# Learned estimates of DFT results (not calculations)

We ran ML-r²SCAN on amorphous H86Ge14 oxide (remark: a learned potential made the glass) and found that its εs is 5.67. When amorphous H53Zr47 oxynitride with 58% N is calculated with ML-r²SCAN (remark: a learned potential made the glass), the εs is 21.0.